These calculated values have been blurred a little, so none is exact

m-hafnium oxide, C_{O}-Ta_{Hf} pair by approximate DFT-HSE06 (remark: at or just beyond a band edge in HSE06) → transition level above valence band (-2/-3) 6.2 eV
zincite (zinc oxide), Na_{Zn}-Na_{Zn} pair by approximate DFT-HSE06 → transition level above valence band (-1/-2) 0.97 eV
alpha-quartz silica, Zr_{Si}-Oᵢ pair by approximate DFT-HSE06 → transition level above valence band (-1/-2) 4.18 eV
alpha-alumina (R3̄c), N_{O}-v_{O} pair by approximate DFT-HSE06 → transition level above valence band (+4/+3) 0.81 eV
MgO (Fm-3m), B on Mg's site next to a vacancy of Mg by approximate DFT-HSE06 → transition level above valence band (+2/+1) 0.07 eV
monoclinic zirconia, C_{O}-Ge_{Zr} pair by approximate DFT-HSE06 → transition level above valence band (+4/+2) 2.55 eV
hafnium silicate (HfSiO₄) (I4₁/amd), Si_{Hf}-Si_{Hf} pair by approximate DFT-HSE06 → transition level above valence band (0/-2) 3.84 eV
β-silicon nitride, P_{Si}-Ti_{Si} pair by approximate DFT-HSE06 → transition level above valence band (0/-2) 4.24 eV
4H-silicon carbide, B_{C}-B_{Si} pair by approximate DFT-HSE06 → transition level above valence band (-1/-2) 2.04 eV
h-BN (P63/mmc), Mg on B's site next to N on B's site by approximate DFT-HSE06 → transition level above valence band (0/-1) 3.12 eV
cubic gallium arsenide, S_{As}-Si_{Ga} pair by approximate DFT-HSE06 → transition level above valence band (+1/0) 0.75 eV
cubic Y2O3 (Ia-3), Hf on Y's site next to Si on Y's site by approximate DFT-HSE06 → transition level above valence band (-1/-2) 5.3 eV
zinc-blende GaP (F-43m), Cd on Ga's site next to Mg on Ga's site by approximate DFT-HSE06 → transition level above valence band (0/-1) 0.06 eV
ordered Hf₀.₅Zr₀.₅O₂ (Pc), Al_{Zr}-Y_{Zr} pair, alloy with ordered site occupancy by approximate DFT-HSE06 → transition level above valence band (0/-2) 1.98 eV
rutile germanium dioxide, As_{Ge}-v_{Ge} pair by approximate DFT-HSE06 (remark: As_Ge–v_Ge(+1) can rearrange into a lower defect; the host may rearrange around As_Ge–v_Ge(+1); the host may rearrange around As_Ge–v_Ge(0); As_Ge–v_Ge can rearrange into a lower defect) → transition level above valence band (+1/0) 0.91 eV
alpha-germanium, S_{Ge}-Sn_{Ge} pair by approximate DFT-HSE06 → transition level above valence band (+2/+1) 0.27 eV
wurtzite GaN (P63mc), Be on Ga's site next to In on Ga's site by approximate DFT-HSE06 → transition level above valence band (0/-1) 0.53 eV
zinc-blende ZnS, v_{S}-Hᵢ pair by approximate DFT-HSE06 → transition level above valence band (+1/-1) 2.95 eV
zinc-blende indium phosphide (F4̄3m), Mg_{In}-Zn_{In} pair by approximate DFT-HSE06 → transition level above valence band (0/-2) 0.45 eV
diamond cubic silicon, B_{Si}-Niᵢ pair by approximate DFT-HSE06 → transition level above valence band (0/-1) 0.55 eV
C-type scandium oxide, Al_{Sc}-N_{O} pair by approximate DFT-HSE06 → transition level above valence band (+2/0) 2.16 eV
wurtzite AlN (P63mc), B on Al's site next to Si on Al's site by approximate DFT-HSE06 → transition level above valence band (+2/+1) 0.97 eV
cuprite cuprous oxide, point defect Mg_{Cu} by approximate DFT-HSE06 → transition level above valence band (+1/0) 1.32 eV
2H-tungsten diselenide, Re_{W}-Hᵢ pair by approximate DFT-HSE06 → transition level above valence band (+1/0) 0.12 eV
zinc-blende Si₀.₅Ge₀.₅, P_{Si}-v_{Ge} pair, alloy with ordered site occupancy by approximate DFT-HSE06 (remark: P_Si–v_Ge(0) can rearrange into a lower defect; P_Si–v_Ge(-1) can rearrange into a lower defect) → transition level above valence band (0/-1) 0.79 eV
CaF2 (Fm-3m), Y on Ca's site next to Y on Ca's site by approximate DFT-HSE06 (remark: the host may rearrange around Y_Ca–Y_Ca(-1); the host may rearrange around Y_Ca–Y_Ca(-2)) → transition level above valence band (-1/-2) 9.48 eV
rhombohedral lanthanum aluminate, point defect Mg_{Al} by approximate DFT-HSE06 → transition level above valence band (+2/+1) -0.39 eV
C (Fd-3m), O on C's site next to Sn on C's site by approximate DFT-HSE06 → transition level above valence band (+1/0) 1.28 eV
zircon-type ZrSiO₄, Al_{Si}-N_{O} pair by approximate DFT-HSE06 (remark: Al_Si–N_O(+4) has rearranged away from the named sites) → transition level above valence band (+4/+3) 1.68 eV
IGZO (InGaZnO₄) (P2/m), v_{Zn}-Hᵢ pair, alloy with ordered site occupancy by approximate DFT-HSE06 (remark: the host may rearrange around v_Zn–H_i(+2); a lower state of v_Zn–H_i(+2) may be missing; the host may rearrange around v_Zn–H_i(+1)) → transition level above valence band (+2/+1) 0.16 eV
2H-molybdenum disulfide (P6₃/mmc), W_{Mo}-Hᵢ pair by approximate DFT-HSE06 → transition level above valence band (0/-1) 1.27 eV
rutile (titanium dioxide), Ga_{Ti}-v_{O} pair by approximate DFT-HSE06 (remark: sensitive to the host's soft mode) → transition level above valence band (+1/0) 3.06 eV